Machine-learned estimates follow: all values approximate what the named method would give, and none is a calculation or measurement. Some random noise has been added.

The ML-estimated r2SCAN interfacial dopant segregation energy for an interface between Lu5Si3 and Ge(001) containing Al at an interstitial site (remark: an idealized interface) is -2.8 eV.
Our ML-estimated r2SCAN estimate of the film-substrate work of separation (including relaxation, with the impurity remaining on the surface where it is more stable) for Pb(111) on MoSi2(001) (molybdenum disilicide structure) with Ti at 4.9 atoms per nm² where the two meet (remark: not checked against measurements) is 1.57 J/m2.
Checked the ML-estimated HSE06 capture energy (drop in energy on adding one neutral interstitial to the neutral cluster) for the complex formed when an extra Mn atom between lattice sites joins the vacancy-dopant cluster As2V in Si and got about 2.7 eV.
If ML-estimated HSE06 is used for vanadium at a site normally held by La next to interstitial Co in LaAlO3, the resulting pair binding energy (energy of the isolated neutral defects minus that of the neutral pair) is 2.9 eV.
The binding energy (drop in energy from two distant neutral defects to one neutral pair) that ML-estimated HSE06 assigns to InGaZnO4 with the La_In substitutional defect sitting right next to Sr at a site normally held by In is about -0.12 eV.
[ML-estimated r2SCAN] The interface segregation energy for interstitial H at the interface between Ta and Si(110) (remark: an idealized interface) is about -1.4 eV.
In the case of substitutional Sb on the O site immediately neighbouring P substituting for Sn in rutile SnO2, the defect binding energy (pair and separate parts all uncharged, positive means bound) from ML-estimated HSE06 is 2.8 eV.
Question: For a pair of adjacent defects in SiGe (F-43m) comprising Ba on the Si sublattice and the H_Ge substitutional defect, what is the binding energy (neutral pair relative to its separate neutral parts, positive if bound) in ML-estimated HSE06? Answer: 3.2 eV.
ML-estimated r2SCAN+rVV10 predicts the relaxed interfacial work of separation for the CuZn(110)/N-ended TaN(0001) (tungsten carbide structure) interface after the addition of 4.7 O atoms per square nanometre (remark: this method has passed no lab check, and failed one on pairs that react) to be 1.5 J/m2.
The predicted interface segregation energy (lowest-energy interface site minus semiconductor bulk site) for substitutional B placed at the Mo2C (ζ-Fe2N type)-on-SiGe(001) interface (remark: an idealized interface), using ML-estimated r2SCAN, is -0.7 eV.
The relaxed work of separation (cost per unit area of detaching the film, with the impurity on the more favourable face) that ML-estimated r2SCAN+rVV10 assigns to the interface between Ir(111) and Sr2TiO4(001) (K2NiF4 structure) containing 8.0 atoms/nm² of O (remark: this method failed a lab check: a work of adhesion's change between two substrates) is 0.86 J/m².
